RbCdInCl₆ (P312, no. 149) / ML-r2SCAN+rVV10 shifted to the HSE06 gap / photon energy at which the direct absorption coefficient reaches 1 μm⁻¹: 5.3 eV
AgNb3SnSe8 (R-3m) / ML-r2SCAN+rVV10 / B/G: 2.3